Approximate values: calculated results with some random noise added.

System: a N-site vacancy neighboring a B-on-Si substitution in sinoite (N₂OSi₂) (remark: B_Si–v_N can rearrange into a lower defect); functional: approximate DFT-HSE06; metastable (0/+) CTL above the VBM: 0.8 eV.
In the approximate DFT-HSE06 description of a Sn-on-Hf substitution in baddeleyite-type HfO₂, the metastable (−/0) CTL below the CBM is about 0.53 eV.
In the approximate DFT-HSE06 description of migration of the In interstitial in rhombohedral FOY (+1 charge state), the migration barrier within the (0 0 1) plane is 1.9 eV.
For Ga on Hf's site next to Si on Hf's site in HfZrO4 (Pc, an ordered alloy) (remark: some electrons of Ga_Hf–Si_Hf(-3) may be the host's own; some electrons of Ga_Hf(-3) may be the host's own; the host may rearrange around Ga_Hf(-3); some electrons of Si_Hf(-2) may be the host's own), the approximate DFT-HSE06 complex binding energy (EF at the CBM, positive = bound) is -0.31 eV.
What does approximate DFT-HSE06 give for the migration barrier within the (0 0 1) plane of Sn migration by the vacancy mechanism in ZnO (P63mc, wurtzite, on Zn's site, paired with a vacancy of Zn, charge 0)? about 1.56 eV.
